A fitted model's guesses (not simulated directly):

In0.375Ga0.625As0.9375Sb0.0625/Al0.625Ga0.375As on GaAs(001)
functional: ML-HSE06 + spin-orbit coupling
predicted energy gap of In0.375Ga0.625As0.9375Sb0.0625: 0.68 eV

In0.125Al0.1875Ga0.6875As/In0.25Al0.75As on InP(001)
functional: ML-HSE06 + spin-orbit coupling
predicted energy gap of In0.125Al0.1875Ga0.6875As: 0.90 eV

GaAs/Al0.6875In0.3125P, coherently strained to (001)-oriented AlAs
functional: ML-HSE06 + spin-orbit coupling
predicted energy gap of GaAs: 1.28 eV

AlP0.125As0.875/MgSe0.3125S0.6875, coherently strained to (001)-oriented Cd0.625Mg0.375S
functional: ML-HSE06 + spin-orbit coupling
predicted energy gap of AlAs0.875P0.125: 1.83 eV

Ga0.4375In0.5625P/InAs, coherently strained to (001)-oriented GaAs0.5Sb0.5
functional: ML-HSE06 + spin-orbit coupling
predicted energy gap of In0.5625Ga0.4375P: 1.37 eV

Si/Si0.78125Ge0.21875 on GaP(001)
functional: ML-HSE06 + spin-orbit coupling
predicted energy gap of Si: 1.17 eV

Al0.1875Ga0.8125As0.5625P0.4375/Ga0.375Al0.625P, coherently strained to (001)-oriented GaP
functional: ML-HSE06 + spin-orbit coupling
predicted energy gap of Al0.1875Ga0.8125As0.5625P0.4375: 1.78 eV

Al0.125In0.875Sb/Al0.6875In0.3125Sb, coherently strained to (001)-oriented In0.375Ga0.625Sb
functional: ML-HSE06 + spin-orbit coupling
predicted energy gap of In0.875Al0.125Sb: 0.328 eV